Values estimated by a neural network for real and hypothetical materials.

ML-r2SCAN+U run on Si₂Fe(KO₃)₂ in P1̄, for T = 300 K finished: median mean free path of heat carriers = 6.3 nm
ML-r²SCAN run on Li₅YInAg₃S₇ in I4̄, for T = 300 K finished: median mean free path of heat carriers = 22.2 nm